Machine-learning estimates, not calculations

| Compound | Method | Remark | Result |
|---|---|---|---|
| B1 LiH(100)/PbFCl-type LaSF(001) stack | surrogate r2SCAN+rVV10 | - | interface separation energy 0.3 J/m2 |
| cubic PbF2(111)/trigonal Ac2O3(0001) stack | surrogate r2SCAN+rVV10 | - | interface separation energy 1.3 J/m2 |
| CsCl-type HoMg(100)/hexagonal TlInS2(10-10) stack | surrogate r2SCAN+rVV10 | this method failed a lab check: work of separation | interface separation energy 2.8 J/m2 |
| delafossite PtCoO2(0001)/monoclinic Sr2Ru3O10(100) stack | surrogate r2SCAN+rVV10 | - | interface separation energy 2.4 J/m2 |
| body-centered cubic Nb(111)/monoclinic LaNbO4(22-1) stack | surrogate r2SCAN+rVV10 | this method failed a lab check: work of separation | interface separation energy 2 J/m2 |
| Tl(0001) on LiAlO2(100) | surrogate r2SCAN+rVV10 | this method failed a lab check: a work of adhesion's change between two substrates | work of interfacial separation per unit area 0.4 J/m2 |
| Im-3m Na(110) on Fm-3m Co(110) | surrogate r2SCAN+rVV10 | - | interface separation energy 1.4 J/m2 |
| tetragonal BaNb4O6(001)/face-centered cubic Au(111) stack | surrogate r2SCAN+rVV10 | - | interface separation energy 1.3 J/m2 |
| cubic spinel ZnAl2S4(110)/cubic Ca3BiN(110) stack | surrogate r2SCAN+rVV10 | - | interface separation energy 1.7 J/m2 |
| hexagonal K3P(10-10)/orthorhombic Ge2ON2(100) stack | surrogate r2SCAN+rVV10 | - | interface separation energy 2.1 J/m2 |
| tetragonal Ti2N(210)/tetragonal GeO2(110) stack | surrogate r2SCAN+rVV10 | this method failed a lab check: work of separation | interface separation energy 3.1 J/m2 |
| tetragonal Cu2HgSiTe4(001)/cubic CdS(100) stack | surrogate r2SCAN+rVV10 | - | interface separation energy 1.2 J/m2 |
| orthorhombic PtGe2(101)/inverse perovskite Ti3AlN(100) stack | surrogate r2SCAN+rVV10 | - | interface separation energy 3 J/m2 |
| cubic ThN(100)/413 MAX phase AlTi4N3(0001) stack | surrogate r2SCAN+rVV10 | - | interface separation energy 2.5 J/m2 |
| P63/mmc Be(10-10) on C2/m CuAl(10-1) | surrogate r2SCAN+rVV10 | - | interface separation energy 2.6 J/m2 |
| orthorhombic Cu3Sn(100)/monoclinic TaTe2(20-1) stack | surrogate r2SCAN+rVV10 | - | interface separation energy 0.8 J/m2 |